Formula; Theory; Remark; Interface separation energy [J/m2]
Fm-3m La(111) on Fm-3m Ca(111); ML-r2SCAN+rVV10; this method failed a lab check; 1.37
P63/mmc Dy(0001) on P-1 Mg2V2O7(001); ML-r2SCAN+rVV10; this method failed a lab check; 3.52
LaSe(100)/Mg3NF3(100) junction; ML-r2SCAN+rVV10; this method failed a lab check; 0.66
Cu3PSe4(010)/Cu2HgSiS4(010) junction; ML-r2SCAN+rVV10; this method failed a lab check; 0.48
TiSi2(010) (Cmcm)/ScAlO3(100) junction; ML-r2SCAN+rVV10; this method failed a lab check; 1.82
TiH2(101)/SrMg2Sb2(0001) junction; ML-r2SCAN+rVV10; this method failed a lab check; 0.87
SrO2(001)/LaMg2(100) junction; ML-r2SCAN+rVV10; this method failed a lab check; 5.70
PbO(100)/hexagonal MoTe2(0001) junction; ML-r2SCAN+rVV10; this method failed a lab check; 0.32
Y2MoO6(100)/K3OI(100) junction; ML-r2SCAN+rVV10; this method failed a lab check; 1.42
NaF(100)/InP(110) junction; ML-r2SCAN+rVV10; this method failed a lab check; 0.29
BaO2H2(001)/AlInN2(100) [wurtzite (11-20)] junction; ML-r2SCAN+rVV10; this method failed a lab check; 1.65
Zr2N2S(0001)/CaF2(110) junction; ML-r2SCAN+rVV10; this method failed a lab check; 0.87